ML-r²SCAN gives a neutral vacant nitrogen site in C₆H₄INS₂ (P2₁2₁2₁) (in the nitrogen-rich limit) an E_f of 1.52 eV.
ML-r2SCAN+rVV10 predicts that a neutral Rb vacancy in RbZrF6·4H2O (P21/c) (Rb-rich) has an E_f of 6.39 eV.
ML-r²SCAN predicts that a neutral Mn vacancy in Mn3InC (Pm-3m) (Mn-rich) has an E_f of 1.38 eV.
ML-r²SCAN gives a neutral Co vacancy in Zr5Co4 (I4/mmm) (Co-rich) an E_f of 1.22 eV.
ML-r2SCAN+rVV10 predicts that a neutral vacant rhodium site in K₂Rh₃Te₆ (C2/m) (in the rhodium-rich limit) has an E_f of 1.61 eV.
ML-r²SCAN gives a neutral vacant oxygen site in Ti₅O₈ (C2/m) (in the oxygen-rich limit) an E_f of 5.97 eV.
ML-r²SCAN gives a neutral vacant arsenic site in SbLiAs₂ (Pnma) (in the arsenic-rich limit) an E_f of 0.97 eV.
ML-r²SCAN predicts that a neutral vacant oxygen site in Ti₂AuO (Cmcm) (in the oxygen-rich limit) has an E_f of 5.64 eV.
ML-r²SCAN predicts that a neutral vacant iridium site in SrTi₂Ir₂ (I4/mmm) (in the iridium-rich limit) has an E_f of 3.39 eV.
ML-r2SCAN+rVV10 predicts that a neutral vacant aluminum site in TiMnRuAl (F-43m) (in the aluminum-rich limit) has an E_f of 3.05 eV.
ML-r²SCAN predicts that a neutral vacant nitrogen site in Sr₆GaN (C2/m) (in the nitrogen-rich limit) has an E_f of 2.21 eV.
ML-r²SCAN predicts that a neutral vacant nitrogen site in NaB₃CN₂ (Cmcm) (in the nitrogen-rich limit) has an E_f of 6.72 eV.